| formula | symmetry | case | method | remark | result |
|---|---|---|---|---|---|
| Cu12Re2Sn3P36 | Pnnm | - | ML-r2SCANh | without LO-TO splitting | highest zone-center phonon 497 cm-1 |
| Ca5Ge2As6 | Pbam | Ge antisite on the Ca site, optimal growth conditions for forming the defect | ML-r2SCAN+rVV10 with HSE06 band edges | further charges may be stable | formation energy with Fermi level in mid gap 1.0 eV |
| Hf (hafnium metal) | P63/mmc | dilute limit of In doping | ML-r2SCAN | - | heat of solution from its element -0.6 eV |
| BiLu4N3 | P63/mmc | - | ML-r2SCAN | - | shear modulus 83 GPa |
| Cu2Au8In | C2/m | - | ML-r2SCAN | - | plasma frequency 7.2 eV |
| CrHf2RhN2 | P3m1 | - | ML-r2SCAN | - | formation energy -1.2 eV/atom |
| Y3SbS3 | P21/c | - | ML-r2SCAN | - | predicted band gap 0.4 eV |
| Cs2N9 | P6/mmm | - | ML-HSE06 | - | predicted band gap 0.0 eV |